Surrogate-model predictions

According to surrogate DFT-HSE06, Ga on Ca's site next to interstitial K in CaF2 [Fm-3m] has a binding energy (positive if they attract) (between neutral defects) of 3.25 eV.
According to estimated DFT-HSE06, Y on Si's site next to Y on Si's site in α-quartz SiO2 [P3221] has a binding energy (positive if they attract) (Y_Si(0) + Y_Si(0) → Y_Si–Y_Si(0)) of 1.27 eV.
According to surrogate DFT-r2SCAN, interstitial Mn (Mn_{i}) diffusion in HfO2 (hafnium dioxide) [P2_1/c, monoclinic] (monoclinic, 4+ charge state) has a migration barrier of 2.73 eV.
At the ML-predicted DFT-HSE06 level, a pair made of a Cl-for-C substitution and an O-for-C substitution in 4H-carborundum shows a binding energy (positive if they attract) (Cl_C(+1) + O_C(0) → Cl_C–O_C(+1)) of 1.3 eV.
At the ML-DFT-r2SCAN level, diffusion of Si-site Sb via Si vacancies in Si (elemental silicon) [Fd-3m, cubic] (diamond-cubic, neutral charge state) shows a migration barrier of 1.3 eV.
At the ML-predicted DFT-r2SCAN level, S migration by the interstitial mechanism in GaN [P63mc] (wurtzite, charge -2) shows a migration barrier of 1.33 eV.
At the surrogate DFT-r2SCAN level, interstitial B (B_{i}) diffusion in Ga2O3 (gallia) [C2/m, monoclinic] (β-phase, 1+ charge state) shows a migration barrier of 1.27 eV.
According to ML-predicted DFT-HSE06, a pair made of a Sc-for-Zn substitution and a Si-for-Zn substitution in zincblende zinc monoselenide [F-43m, cubic] has a binding energy (positive if they attract) (Fermi level at mid-gap) of -0.6 eV.